Estimated by a model fitted to DFT

formula, space group, case, method, remark, result
c-Si, -, interstitial K next to interstitial Mn, ML-estimated HSE06, -, binding energy with the Fermi level at mid-gap 0.01 eV
SiC, F-43m, "+2 state of interstitial Mg atoms, 3C", ML-predicted HSE06, -, rate-limiting migration barrier 2.54 eV
h-BN, P63/mmc, As_N substitution paired with substitutional tin on the boron sublattice, estimated HSE06, -, neutral-state association energy 0.94 eV
zircon-type HfSiO4, -, As in place of one Si atom paired with substitutional As on the Si sublattice, surrogate HSE06, shallow levels aren't counted, +2/0 charge-state transition energy above the VBM 4.15 eV
monoclinic ZrO2, -, Y on Zr's site next to interstitial Li, surrogate HSE06, shallow levels aren't counted, +1/0 thermodynamic level (from VBM) 0.34 eV
alpha-Al2O3, -, "nearest-neighbor pair of an extra, interstitial iron atom and calcium replacing an aluminum atom", ML-predicted HSE06, -, binding energy in the neutral charge state 4.74 eV
monoclinic HfO2, P21/c, vacancy on the Hf sublattice and an extra Na atom between lattice sites on neighbouring sites, ML-HSE06, shallow levels aren't counted, ε(+2/+1) − E_V 0.31 eV
wurtzite AlN, -, Zr at a site normally held by Al in the first coordination shell of Sb at a site normally held by Al, estimated HSE06, -, binding energy at E_F = the conduction band's bottom 1.19 eV